Provenance: each value below was estimated by a machine-learned model emulating the named method, and none was calculated or measured. Some random noise has been added.

If estimated r2SCAN is used for the Ni/SiGe(110) heterointerface hosting Hf at an interstitial site (remark: an idealized interface), the resulting dopant segregation energy (positive if the dopant prefers the semiconductor interior to every interface site) is -3.25 eV.
In estimated r2SCAN, the segregation energy per dopant atom associated with substitutional Ge on the Si site at an interface site in the ErAu/Si(111) stack (remark: an idealized interface) is -0.60 eV.
For a single Zn atom replacing Si at the interface of Si(001) with an overlayer of TiCu (relaxed from COD 1524654) (remark: an idealized interface), we find the estimated r2SCAN best-site segregation energy to be -1.7 eV.
This section concerns one Li atom in an interstitial position sitting between the CoSi2 (fluorite type) film and the Ge(110) surface (remark: an idealized interface), whose interface segregation energy in estimated r2SCAN is about -1.0 eV.
Within estimated r2SCAN, the dopant segregation energy for the Rh2Ge (Co2Si type)/SiGe(001) heterointerface hosting one Ru atom in an interstitial position (remark: an idealized interface) comes to -2.98 eV.
The estimated r2SCAN segregation energy (best interface site versus semiconductor bulk, negative values favour pile-up) for the P_Si substitutional defect at the interface of Os (hcp) on Si(110) (remark: an idealized interface) is -0.7 eV.
Estimated r2SCAN best-site segregation energy for NbCr2 on Si(111) with one N atom in place of a host Si atom at the interface (remark: an idealized interface): -1.6 eV.
Applied to Na at an interstitial site at an interface site in the TiB2/Si(111) stack (remark: an idealized interface), estimated r2SCAN gives the segregation energy per atom (most stable interface position minus a position inside the semiconductor) as -0.71 eV.
For one Pd atom in an interstitial position in the interfacial region of Gd/SiGe(110) (remark: an idealized interface), the interfacial segregation energy (energy at the preferred interface site, taking the semiconductor interior as zero) expected from estimated r2SCAN is about -3.3 eV.
For reference, the estimated r2SCAN interfacial dopant segregation energy for a single Na interstitial where Nb meets Ge(111) (remark: an idealized interface) is -0.9 eV.
Turning to the In-on-Si substitution placed at the TiPt8-on-SiGe(110) interface (remark: an idealized interface), the estimated r2SCAN minimum segregation energy (interface minus semiconductor interior, at the most favourable site) amounts to about -1.3 eV.
For an extra Ti atom between lattice sites where WP2 meets Si(111) (remark: an idealized interface), we find the estimated r2SCAN segregation energy (best interface site versus semiconductor bulk, negative values favour pile-up) to be -1.7 eV.
The segregation energy (dopant energy at the best interface site minus that inside the semiconductor) obtained with estimated r2SCAN for the N-on-Ge substitution at the interface that Ge(111) forms with CuSe2 (relaxed from COD 4105298) (remark: an idealized interface) is -1.1 eV.
Here the segregation energy (best interface site versus semiconductor bulk, negative values favour pile-up) for the Co_i defect at the Si(110) face beneath a layer of NiP (remark: an idealized interface) is given by estimated r2SCAN as -1.7 eV.
